Output of a DFT surrogate for materials that may not exist (not simulated directly)

crystal, space group, system, functional, remark, trap level Et − Ev (0/-1) [eV]
CuIn3P2Te2, P-4m2, Ge on P's site, ML-HSE06, further charges may be stable, 0.1
CaSc2TiO6, R3, Ni at the Sc position, ML-HSE06, further charges may be stable, 1.5
Sr8Al10O5(InO3)12, P3m1, vacancy on the O sublattice, ML-r2SCAN with HSE06 band edges, further charges may be stable, 3.8
CaMgTe2, R-3m, Li at the Mg position, ML-HSE06, further charges may be stable, 0.0
In2SiSe, I-42d, Si-on-In antisite defect, ML-DD-RSH-CAM, further charges may be stable, 1.4
Pt3P2S8, P-3m1, S vacancy, ML-DD-RSH-CAM, further charges may be stable, 2.9
Na3GaSiO5, Pna21, N on O's site, ML-HSE06, further charges may be stable, 2.9
Ca3Ge4, P6_3/m, N at the Ge position, ML-HSE06, further charges may be stable, 0.6
BaTe3, P-421m, N on Te's site, ML-DD-RSH-CAM, further charges may be stable, 0.7
wurtzite-stannite Cu2HgSiS4, -, Li at the Hg position, ML-HSE06, further charges may be stable, 0.1
CsLi4NbO5, P-1, vacancy on the Li sublattice, ML-r2SCAN with HSE06 band edges, further charges may be stable, 1.3
Ca2Ge2AsP3, C2, P vacancy, ML-HSE06, further charges may be stable, 0.8